Machine-learning estimates, not calculations

At the surrogate r²SCAN+rVV10 level, trigonal TiSe<sub>2</sub>(0001) covered by AlB2-type YbSi<sub>2</sub>(11-20) shows a work of separation W<sub>sep</sub> of 0.82 J m-2.
According to surrogate r²SCAN+rVV10, the Rh(111)–Ni<sub>2</sub>Si(100) interface (remark: this method has passed no lab check, and failed one on pairs that react) has a work of separation W<sub>sep</sub> of 4.3 J m-2.
According to surrogate r²SCAN+rVV10, wolframite-type InNbO<sub>4</sub>(110) covered by eulytine-type Bi<sub>4</sub>Ge<sub>3</sub>O<sub>12</sub>(110) has a work of separation W<sub>sep</sub> of 1.44 J m-2.
At the surrogate r²SCAN+rVV10 level, Fm-3m HfC(100) on R-3m TlBiTe2(0001) (remark: this method failed a lab check: work of separation) shows a work of separation W<sub>sep</sub> of 0.46 J m-2.